Machine-learning estimates, not calculations

We ran ML-estimated r2SCAN+rVV10 on I4/mmm Gd2BiO2(101) on F-43m GaAs(110) (remark: this method failed a lab check: work of separation) and found that its work of interfacial separation is 0.7 J/m2. When hexagonal WC(101̄0)/B3 BeTe(100) is calculated with ML-estimated r2SCAN+rVV10 (remark: this method failed a lab check: work of separation), the work of interfacial separation is 1.5 J/m2. We ran ML-estimated r2SCAN+rVV10 on SiO₂(101) (I4̄2d)/cubic SrO(100) and found that its work of interfacial separation is 0.92 J/m2. When P42/mnm SnO2(100) on R-3m Sr2NI(10-11) is calculated with ML-estimated r2SCAN+rVV10, the work of interfacial separation is 1 J/m2. When P-3m1 TiSe2(0001) on R-3m NaInSe2(01-12) is calculated with ML-estimated r2SCAN+rVV10 (remark: this method failed a lab check: work of separation), the work of interfacial separation is 0.17 J/m2. When hexagonal MnAs(101̄0)/hexagonal Ru(0001) is calculated with ML-estimated r2SCAN+rVV10, the work of interfacial separation is 2.86 J/m2. When hexagonal NbB₂(0001)/1T-PtTe₂(0001) is calculated with ML-estimated r2SCAN+rVV10, the work of interfacial separation is 2.3 J/m2. We ran ML-estimated r2SCAN+rVV10 on Fm-3m PbS(110) on R-3m RbTbS2(10-14) and found that its work of interfacial separation is 0.5 J/m2. We ran ML-estimated r2SCAN+rVV10 on tetragonal Ba₃SiO₅(110)/rhombohedral CaPtF₆(011̄2) and found that its work of interfacial separation is 1.27 J/m2. We ran ML-estimated r2SCAN+rVV10 on Cmcm ScGe(010) on Cmc21 SrBi2Ta2O9(100) (remark: this method failed a lab check: work of separation) and found that its work of interfacial separation is 2.36 J/m2. We ran ML-estimated r2SCAN+rVV10 on B1 TbTe(100)/tetragonal Cu₂CdSiTe₄(001) (remark: this method failed a lab check: work of separation) and found that its work of interfacial separation is 0.87 J/m2. We ran ML-estimated r2SCAN+rVV10 on B2 YbIn(110)/hexagonal Ho(0001) and found that its work of interfacial separation is 2.15 J/m2. We ran ML-estimated r2SCAN+rVV10 on Pm-3n W(110) on I4/m Nb5Se4(110) and found that its work of interfacial separation is 2.77 J/m2. We ran ML-estimated r2SCAN+rVV10 on delafossite PtCoO₂(011̄2)/tetragonal Pt₃Ge(211) and found that its work of interfacial separation is 2.09 J/m2. When the ZrSiO₄(100)–CuZn(110) interface is calculated with ML-estimated r2SCAN+rVV10 (remark: this method failed a lab check: a work of adhesion's change between two substrates), the work of separation (WoS) is 0.76 J/m2. We ran ML-estimated r2SCAN+rVV10 on hexagonal Ta₂AlC(0001)/cubic LiBr(100) (remark: this method failed a lab check: work of separation) and found that its work of interfacial separation is 0.6 J/m2.